# Learned estimates of DFT results (not calculations)

When ordered BaAl$_{0.5}$In$_{0.5}$Ga [Pnma, No. 62] is calculated with ML-r2SCAN, the figure of merit ρλ along the optimal transport axis is 46 ×10⁻¹⁶ Ω m².

We ran ML-r2SCAN+rVV10 on Rb$_2$U$_2$PuTe$_6$ [C2/m, No. 12] and found that its figure of merit ρλ along the optimal transport axis is 212 ×10⁻¹⁶ Ω m².

When La2Rh3PdGa2 [P3m1] is calculated with ML-r2SCAN, the figure of merit ρλ along the optimal transport axis is 15 ×10⁻¹⁶ Ω m².

When LiTaPo$_5$WSe$_3$ [P$\bar{3}$1m, No. 162] is calculated with ML-r2SCAN+rVV10, the figure of merit ρλ along the optimal transport axis is 30 ×10⁻¹⁶ Ω m².

We ran ML-r2SCAN on Mn16W6AuC7 [C2/m] and found that its figure of merit ρλ along the optimal transport axis is 26 ×10⁻¹⁶ Ω m².

When SrY$_4$Au [Pmma, No. 51] is calculated with ML-r2SCAN, the figure of merit ρλ along the optimal transport axis is 27 ×10⁻¹⁶ Ω m².

When Sc6CrS2 [C2/m] is calculated with ML-r2SCAN, the figure of merit ρλ along the optimal transport axis is 22 ×10⁻¹⁶ Ω m².

When Ho$_2$Ru$_2$Ni$_2$C [C2/m, No. 12] is calculated with ML-r2SCAN, the figure of merit ρλ along the optimal transport axis is 12 ×10⁻¹⁶ Ω m².

When Sc3Pd12Al [P4/mmm] is calculated with ML-r2SCAN, the figure of merit ρλ along the optimal transport axis is 13 ×10⁻¹⁶ Ω m².

We ran ML-r2SCAN on Nb12Fe2Ni3Pt [P4/mcc] and found that its figure of merit ρλ along the optimal transport axis is 17 ×10⁻¹⁶ Ω m².

We ran ML-r2SCAN on SrMg$_5$ [P6/mmm, No. 191] and found that its figure of merit ρλ along the optimal transport axis is 13 ×10⁻¹⁶ Ω m².

When Ca$_2$MgAl$_2$ [Immm, No. 71] is calculated with ML-r2SCAN, the figure of merit ρλ along the optimal transport axis is 13 ×10⁻¹⁶ Ω m².

We ran ML-r2SCAN on PtZrP [P4/nmm] and found that its figure of merit ρλ along the optimal transport axis is 14 ×10⁻¹⁶ Ω m².

When Dy2ScAl3Au3 [P2] is calculated with ML-r2SCAN, the figure of merit ρλ along the optimal transport axis is 16 ×10⁻¹⁶ Ω m².

When Gd$_3$Ni$_4$Cu$_2$ [C2/m, No. 12] is calculated with ML-r2SCAN, the figure of merit ρλ along the optimal transport axis is 14 ×10⁻¹⁶ Ω m².

We ran ML-r2SCAN on PrZn$_{12}$ [I4/mmm, No. 139] and found that its figure of merit ρλ along the optimal transport axis is 11 ×10⁻¹⁶ Ω m².